Formula  Symmetry  System  Method  Remark  Result
film of Pt(001) on Ti-ended Ti2AlC(0001)  -  -  ML-r2SCAN+rVV10  this method failed a lab check  interfacial work of separation 6.45 J/m^2
HgCo2Si8P2  P-3m1  -  ML-r2SCAN+rVV10  -  estimated band gap 0.00 eV
aluminum indium gallium nitride (Al3In2Ga3N8)  No. 2  N antisite on the Al site (N_Al)  ML-r2SCAN with HSE06 band edges  further charges may be stable  (0/1+) level relative to the valence band maximum 1.79 eV
silver cadmium indium selenide (AgCd2InSe4)  No. 121  H interstitial (H_i)  ML-r2SCAN+rVV10 with HSE06 band edges  further charges may be stable  (0/1+) level relative to the valence band maximum 1.18 eV
Cr2Bi5Pd6Ru6Au5  P-6m2  -  ML-r2SCAN  -  shear modulus μ 32.3 GPa
In8SiAs7Se31F  No. 1  -  ML-r2SCAN+rVV10  -  bulk modulus 19.7 GPa
W5Si3 on Si(111)  -  -  ML-r2SCAN  -  interfacial energy 1.42 J/m^2
strontium rhodium telluride (SrRh2Te2)  No. 139  tellurium–rhodium anti-site defect pair, charge: 0  ML-r2SCAN  -  antisite pair formation energy (nearby sites) 3.10 eV